ML estimates for known or invented materials.

RbNa2Yb2Be2Br7F6 (space group Cmmm) by ML-r²SCAN → estimated least direct gap slope with log volume -0.15 eV
Sr2MnP2 (space group Ibam) by ML-r2SCAN+rVV10 → estimated least direct gap slope with log volume 2.04 eV
C12H24MoN10O8 (space group P-1) by ML-r2SCAN+rVV10 → estimated least direct gap slope with log volume 0.76 eV
Br2F8Sr (space group I-4) by ML-r²SCAN → estimated least direct gap slope with log volume 0.20 eV